Neural-network predictions (not calculations)

| crystal | method | remark | W_sep [J m⁻²] |
|---|---|---|---|
| bilayer PdBr2 | ML-r²SCAN+rVV10 | this method failed a lab check | 0.262 |
| bilayer of CuC2NH2Br | ML-r²SCAN+rVV10 | this method failed a lab check | 0.269 |
| bilayer Nb3SiSe6 | ML-r²SCAN+rVV10 | this method failed a lab check | 0.360 |
| bilayer of GaSiTe3 | ML-r²SCAN+rVV10 | this method failed a lab check | 0.271 |
| bilayer of MnCl2 | ML-r²SCAN+rVV10 | this method failed a lab check | 0.188 |
| bilayer Ca2In2Se5 | ML-r²SCAN+rVV10 | this method failed a lab check | 0.263 |
| bilayer of HfZrSe4 | ML-r²SCAN+rVV10 | this method failed a lab check | 0.285 |
| bilayer of HgHBr | ML-r²SCAN+rVV10 | this method failed a lab check | 0.273 |